Estimates, from a fitted model

Columns: ML-estimated highest Raman-active frequency [cm⁻¹]; ML-estimated volume per atom [Å³]; ML-estimated Debye temperature θ_D [K]; ML-estimated incompressibility [GPa]; ML-estimated formation enthalpy [eV/atom]
Pr3Eu6I19, 132 40.6 125 20.1 -1.81
Sc7Br10, 281 26.6 225 29.4 -1.71
Eu2MnCoS6, 371 19.80 273 64 -1.40
La0.08Ce0.92B6.2, 1277 10.14 684 173 -0.55
YbInO3, 628 13.30 410 172 -2.86
Na2HfO3 (Pnma), 622 12.66 445 86 -2.91
Rb3Mn(BO2)5, 1457 14.04 354 49.2 -2.54
ZrNiO3, 688 10.94 559 185 -2.72
LiSr2O4, 758 13.36 382 80 -2.30
Pr2Sn2S7, 345 22.4 290 69 -1.40
LiAgF3, 531 11.54 307 51 -1.96
N4Bi2O9, 1562 13.84 217 28.0 -0.47
PdC, 1075 11.51 352 170 0.23
Nd0.96Pr0.04Fe3B4O12, 1302 10.06 538 170 -2.48
Na3Al8Bi2H33, 2152 13.41 288 14.4 -0.02
As0.9P0.1 (Cmce), 369 22.6 215 31.3 0.01
Ni2InNbO5.52Te0.48, 744 11.90 421 152 -1.86
Ag3SeI, 189 24.2 138 43.7 -0.19
KSi2Ag, 578 28.3 236 25.9 0.06
Mn7Cl3O9, 751 13.81 362 59 -1.88
LiRuC2, 1264 10.78 485 125 0.02
AgCuF3, 484 12.42 257 65 -1.57
GaAs0.87P0.13, 346 22.3 351 76 -0.43
Y5Si4B6, 676 15.07 593 123 -0.76